Estimates, from a fitted model

Columns: ML-estimated energy gap [eV]; ML-estimated dielectric constant ε_∞; ML-estimated thermal conductivity κ [W/(m K)]; ML-estimated static dielectric constant
Sr12B4FeN13: 1.51 5.0 2.4 14.3
YSeO: 1.69 7.0 3.4 15.9
CsY0.97Gd0.03ZnO3: 4.45 3.5 1.6 13.3
CsTi0.47W1.53O6: 3.36 4.2 1.3 25.8
CaMo2RuO9: 1.81 4.3 2.0 9.2
AlAs0.9Sb0.1: 1.93 8 25 10.6
Ba2InAsO6: 3.04 4.0 5.1 16.4
NaLiHgGe2S6: 2.85 5.1 0.8 10.8